Predictions of a model fitted to DFT.

cadmium peroxide (CdO₂) [I4/mmm], V_Cd migration, ion charge: 2, path: the easiest
functional: ML-r²SCAN on a learned potential's paths
migration barrier: 0.97 eV

FrIF₂ [R3̄m], (0001) facet, from the bulk band edges
functional: ML-HSE06 hybrid DFT
ionization potential: 5.74 eV

LaZn₄/GaAs(001) interface
functional: ML-r²SCAN with HSE06 band edges
remark: this method failed a lab check
electron barrier: 0.35 eV

two-layer SrHBr slab
functional: ML-r²SCAN+rVV10
remark: this method failed a lab check
work of separation: 0.320 J/m²

BaPd₂S₄ [P2₁/m]
functional: ML-r2SCAN meta-GGA
mean lattice thermal conductivity with one isotope of each element at 300 K by the Boltzmann equation in r2SCAN: 3.00 W/(m K)

Sc₈FeBi₂ [Immm], (011) facet
functional: ML-r2SCAN meta-GGA
adsorption energy of Cl by r2SCAN: -3.26 eV

a-Ge₂₈S₂₈Se₄₄
functional: ML-r²SCAN+rVV10
remark: a learned potential made the glass
density: 3.53 g/cm³

WSi₂(001) on La₂SiO₅(010)
functional: ML-r²SCAN+rVV10 with HSE06 band edges
remark: this method failed a lab check
electron barrier: 2.28 eV

Na3Ag14IBr18 [Cm]
functional: ML-r2SCAN meta-GGA
electronic permittivity by r2SCAN: 4.25

Ag₂MgSiSe₂Te₂ [C2], F replacing Se
functional: an ML model of the study of a defect (r²SCAN, against HSE06's band edges)
remark: further charges may be stable
defect's formation energy in mid-gap, under the growth that favours it: 1.78 eV

R-3c NaNO3(0001) on F-43m BAs(110), fit 3
functional: ML-r²SCAN+rVV10 with HSE06 band edges
valence offset (film less substrate): -3.29 eV

ScBr₃ homobilayer (parent space group 12)
functional: ML-r²SCAN+rVV10
remark: this method failed a lab check
work of separation: 0.179 J/m²

interface between Pt(001) and CuAl2-structured Ta₂B(101)
functional: ML-r²SCAN+rVV10
remark: this method failed a lab check
work of separation: 5.68 J/m²

a-Si₀.₆₇H₀.₂₄N₀.₀₉ (ρ = 2.388 g/cm³)
functional: ML-r²SCAN+rVV10
remark: a learned potential made the glass
formation energy: 0.08 eV/atom

LaIrO₃ [Pnma]
functional: ML-r2SCAN meta-GGA
static dielectric constant: 19.5

GaTa₃N₆ [P1̄]
functional: ML-r²SCAN, quasi-harmonic to first order
mean linear thermal expansion at 300 K by r2SCAN: 4.5 10⁻⁶/K